This document contains no calculations or measurements, only machine-learned estimates of what each named method would give. Some random noise has been added.

[surrogate hybrid DFT (HSE06)] The complex binding energy (neutral defects, energy cost of separating the pair) for the Ru–Cu complex (Ru_i–Cu_i) in c-BN is about 2.1 eV.
The surrogate DFT (r2SCAN) functional places the segregation energy per dopant atom for the Be/Ge (111) heterointerface hosting a single C interstitial (remark: an idealized interface) at about -2.4 eV.
The Eb for neutral pair from neutral constituents (energy released on pairing) obtained with surrogate hybrid DFT (HSE06) for Cr on Mg's site next to interstitial Nb in MgO (Fm-3m) is 5.04 eV.
If surrogate hybrid DFT (HSE06) is used for a substitutional Sr dopant neighboring Zn at an interstitial site (Sr(Ge)–Zn(i)) in diamond-cubic germanium, the resulting E_b (neutral pair from neutral constituents, energy cost of separating the pair) is 2.8 eV.
The surrogate hybrid DFT (HSE06) prediction for the binding energy E_b for neutral defects (positive if bound) of N on C's site next to interstitial Pt in 4H-SiC (P63mc) is 1.51 eV.
With surrogate hybrid DFT (HSE06), the complex binding energy (positive = bound) for neutral defects for an Ag interstitial paired with a Zn interstitial in zinc-blende SiGe (compositionally ordered alloy) is about 0.9 eV.
For Mo (110)/Pd-ended PdCoO2 (0001) with 10.2 atoms/nm² of O between film and substrate (remark: this method has passed no lab check, and failed one on pairs that react), the surrogate r2SCAN+rVV10 relaxed film-substrate work of separation is 2.5 J m⁻².
Q: What is the surrogate hybrid DFT (HSE06) binding energy E_b (neutral pair from neutral constituents, positive = bound) for Hf in an interstitial position next to an As atom occupying a Ga lattice site (Hf_i–As_Ga) in GaSb-I? A: 1.1 eV.
Q: What is the surrogate DFT (r2SCAN) relaxed separation work (lower of the values for leaving the impurity on the film or on the substrate) for Al (001) on TaSi2 (11-21) with 6.1e14 C atoms per square centimetre trapped beneath the film (remark: not checked against measurements)? A: 1.6 J m⁻².
Applied to the B-on-Si substitution sitting between the Nb3Ge film and the SiGe (110) surface (remark: an idealized interface), surrogate DFT (r2SCAN) gives the segregation energy as about -0.5 eV.
In this work, the association energy (> 0 is attractive) for neutral defects for a tin atom occupying a zinc lattice site next to a hydrogen atom occupying a tellurium lattice site in ZnTe at the surrogate hybrid DFT (HSE06) level is 2.77 eV.
Density functional theory with surrogate hybrid DFT (HSE06) puts the binding energy of the added interstitial for the complex formed when a single Ti interstitial joins a monovacancy with four Zn substituted in its first shell in diamond cubic Si (Fd-3m) (remark: all defects neutral) at about 1.7 eV.
The entry for the Re (0001)/WO3 (010) junction incorporating 1/3 ML of F (remark: not checked against measurements) records the surrogate DFT (r2SCAN) relaxed separation work as 1.2 J m⁻².
In the surrogate DFT (r2SCAN) description of the Au (111)/ReO3 (110) junction incorporating C at 0.45 monolayer coverage (remark: not checked against measurements), the relaxed work of separation is 0.1 J m⁻².
According to surrogate DFT (r2SCAN), the relaxed separation work for an overlayer of CuPd (110) on MgF2 (101) with 1.3e15 atoms/cm² of Zr at the buried interface (remark: not checked against measurements) equals 1.1 J m⁻².
Surrogate DFT (r2SCAN) | the Tl (0001)/rock salt-structured TaN (110) junction incorporating N at 1.38 monolayer coverage (remark: not checked against measurements) | interfacial work of separation | 0.10 J m⁻²
Applied to one W atom in an interstitial position at the boundary between Si (001) and a film of HfTiO4 (remark: an idealized interface; a learned potential made the glass), surrogate DFT (r2SCAN) gives the dopant segregation energy (positive if the dopant prefers the semiconductor interior to every interface site) as about 0.36 eV.
